Estimates for ideal, clean interfaces

Task: estimate the ML-predicted r2SCAN+rVV10 result for a rhombohedral Ti₂O₃(11-20)/orthorhombic YSi(010) junction.
Answer: work of separation 1.5 J/m²

Q: What does ML-predicted r2SCAN+rVV10 give for a tetragonal SrHCl(001)/tetragonal GeO₂(100) junction?
A: The work of separation is 0.3 J/m².

Q: What does ML-predicted r2SCAN+rVV10 give for a tetragonal Nb₂₁S₈(110)/tetragonal FePd(001) junction?
A: The work of separation is 4.8 J/m².

Task: estimate the ML-predicted r2SCAN+rVV10 result for a hexagonal SrCuAs(0001)/trigonal CaMg₂As₂(0001) junction.
Answer: work of separation 1.2 J/m²

Q: What does ML-predicted r2SCAN+rVV10 give for a rhombohedral Cs₂O(0001)/SiC(111)A [F-43m] junction?
A: The work of separation is 0.8 J/m².

Task: estimate the ML-predicted r2SCAN+rVV10 result for P63/mcm Zr5Al3C(0001) on R-3m Bi2GeTe4(0001) (remark: this method failed a lab check: work of separation).
Answer: work of separation 1.9 J/m²

Q: What does ML-predicted r2SCAN+rVV10 give for a cubic NbRh₃(100)/cubic KCl(100) junction (remark: this method failed a lab check: work of separation)?
A: The work of separation is 0.6 J/m².

Q: What does ML-predicted r2SCAN+rVV10 give for a cubic K₂Se(111)/rhombohedral MgPdF₆(01-12) junction?
A: The work of separation is 1 J/m².

Q: What does ML-predicted r2SCAN+rVV10 give for a tetragonal Y₂BiO₂(103)/tetragonal WSi₂(001) junction?
A: The work of separation is 1.7 J/m².

Q: What does ML-predicted r2SCAN+rVV10 give for P4/mmm MnIr(110) on P63/mmc K3Sb(10-10) (remark: this method failed a lab check: work of separation)?
A: The work of separation is 1.2 J/m².

Q: What does ML-predicted r2SCAN+rVV10 give for Fm-3m Ir(111) on P63/mmc BaAgSb(0001) (remark: this method failed a lab check: work of separation)?
A: The work of separation is 1.1 J/m².

Task: estimate the ML-predicted r2SCAN+rVV10 result for a tetragonal Sn(110)/trigonal Ta₂C(0001) junction.
Answer: work of separation 3.3 J/m²

Task: estimate the ML-predicted r2SCAN+rVV10 result for Hf(0001) deposited on HfC(110) (remark: this method has passed no lab check, and failed one on pairs that react).
Answer: work of separation 4.7 J/m²

Task: estimate the ML-predicted r2SCAN+rVV10 result for a cubic LaMg₃(110)/cubic TbMg(110) junction.
Answer: work of separation 1.8 J/m²

Task: estimate the ML-predicted r2SCAN+rVV10 result for an orthorhombic ZrGe₂(010)/monoclinic ZnAs₂(100) junction (remark: this method failed a lab check: work of separation).
Answer: work of separation 1.4 J/m²

Task: estimate the ML-predicted r2SCAN+rVV10 result for TiN(001) deposited on B-ended MoB₂(0001) (remark: this method has passed no lab check, and failed one on pairs that react).
Answer: work of separation 2.2 J/m²

Task: estimate the ML-predicted r2SCAN+rVV10 result for an orthorhombic NiSi(001)/rhombohedral RbNdS₂(10-11) junction (remark: this method failed a lab check: work of separation).
Answer: work of separation 0.8 J/m²

Task: estimate the ML-predicted r2SCAN+rVV10 result for a cubic YSb(100)/cubic BP(100) junction (remark: this method failed a lab check: work of separation).
Answer: work of separation 2 J/m²

Q: What does ML-predicted r2SCAN+rVV10 give for Cmcm BaPd(010) on Pnma FeB(001)?
A: The work of separation is 1.3 J/m².

Q: What does ML-predicted r2SCAN+rVV10 give for Ba(110) deposited on diamond-structured C(111) (remark: this method failed its lab check)?
A: The work of separation is 1.2 J/m².

Q: What does ML-predicted r2SCAN+rVV10 give for a cubic Pb(110)/cubic RbH(100) junction (remark: this method failed a lab check: work of separation)?
A: The work of separation is 0.4 J/m².

Task: estimate the ML-predicted r2SCAN+rVV10 result for an orthorhombic Pd₃Te₂(010)/tetragonal Cu₂ZnSnS₄(100) junction (remark: this method failed a lab check: work of separation).
Answer: work of separation 1.5 J/m²

Task: estimate the ML-predicted r2SCAN+rVV10 result for a trigonal PtTe₂(0001)/trigonal ZrTe₂(0001) junction.
Answer: work of separation 0.4 J/m²

Q: What does ML-predicted r2SCAN+rVV10 give for a hexagonal Pd₂Ge(11-21)/cubic NbRuSb(110) junction (remark: this method failed a lab check: work of separation)?
A: The work of separation is 2.6 J/m².

Q: What does ML-predicted r2SCAN+rVV10 give for a hexagonal CuScO₂(11-20)/cubic KMgH₃(110) junction?
A: The work of separation is 1.2 J/m².

Task: estimate the ML-predicted r2SCAN+rVV10 result for TiN(001) deposited on Y₂SiO₅(001) (remark: this method failed a lab check: a work of adhesion's change between two substrates).
Answer: work of separation 1 J/m²

Task: estimate the ML-predicted r2SCAN+rVV10 result for a tetragonal Na₂HgO₂(001)/hexagonal WSe₂(0001) junction.
Answer: work of separation 0.3 J/m²

Task: estimate the ML-predicted r2SCAN+rVV10 result for a cubic FeSi(100)/cubic CaSe(100) junction.
Answer: work of separation 1.7 J/m²

Q: What does ML-predicted r2SCAN+rVV10 give for a cubic Fe(110)/cubic PtAl(110) junction?
A: The work of separation is 3.5 J/m².

Task: estimate the ML-predicted r2SCAN+rVV10 result for Fm-3m Cu(100) on P63mc ZnO(10-10) (remark: this method failed a lab check: work of separation).
Answer: work of separation 1.7 J/m²

Task: estimate the ML-predicted r2SCAN+rVV10 result for a cubic Ni(110)/tetragonal CaMoO₄(112) junction (remark: this method failed a lab check: work of separation).
Answer: work of separation 1.3 J/m²

Q: What does ML-predicted r2SCAN+rVV10 give for a tetragonal NbAs(001)/cubic SrTl(100) junction?
A: The work of separation is 2 J/m².